1. trigonal SiO2(10-10) deposited on half-Heusler TmNiSb(110): ML-r²SCAN+rVV10 (remark: this method failed a lab check) W_sep 2.5 J m-2
2. F-43m BN(110) on Fm-3m CaSe(100): ML-r²SCAN+rVV10 (remark: this method failed a lab check) W_sep 0.4 J m-2